Surrogate-model predictions

hexagonal CdS(10-10)/hexagonal MnTe(10-12) stack by ML-r²SCAN+rVV10 => work of separation 0.67 J/m²
I-42d SiO2(101) on Pnma SrCaSi(100) by ML-r²SCAN+rVV10 => work of separation 2.23 J/m²
Pm-3m CuAu3(110) on F-43m BeTe(110) by ML-r²SCAN+rVV10 (remark: this method failed a lab check: work of separation) => work of separation 1.23 J/m²
tetragonal MnPd(110)/orthorhombic BiF3(101) stack by ML-r²SCAN+rVV10 (remark: this method failed a lab check: work of separation) => work of separation 1.19 J/m²
ZrSi2-type HfGe2(010)/rhombohedral HgIn(01-12) stack by ML-r²SCAN+rVV10 => work of separation 1.62 J/m²
V-terminated 211 MAX-structured V2AlC(0001)–Au(111) interface by ML-r²SCAN+rVV10 (remark: this method has passed no lab check, and failed one on pairs that react) => work of separation 4.22 J/m²
hexagonal WC(10-10)/α-MoGe2(001) stack by ML-r²SCAN+rVV10 => work of separation 3.8 J/m²
orthorhombic NiGe(001)/hexagonal Pt2Si3(0001) stack by ML-r²SCAN+rVV10 => work of separation 2.27 J/m²
cubic antiperovskite K3AuO(100)/orthorhombic GeAsSe(001) stack by ML-r²SCAN+rVV10 => work of separation 0.47 J/m²
orthorhombic Ru5Si3(010)/trigonal TiSe2(0001) stack by ML-r²SCAN+rVV10 => work of separation 1.3 J/m²
cubic MgAu(100)/cubic ZrN(100) stack by ML-r²SCAN+rVV10 => work of separation 2.26 J/m²
monoclinic Ni3Sn4(20-1)/orthorhombic MoO3(100) stack by ML-r²SCAN+rVV10 (remark: this method failed a lab check: work of separation) => work of separation 0.8 J/m²